Estimated by a model fitted to DFT

* monoclinic HfO2 (space group P21/c), Re on Hf's site next to interstitial Fe: surrogate hybrid DFT (HSE06) (remark: shallow levels aren't counted) (2+/3+) defect level above the top of the valence band 2.39 eV